Machine-learning estimates, not calculations

Calculations on the (Br$_{\mathrm{O}}$ + Cr$_{\mathrm{i}}$) complex in ferroelectric orthorhombic HfO$_2$ with estimated HSE06 (remark: shallow levels aren't counted) yield a (1-/2-) level relative to the valence band maximum of 5.36 eV.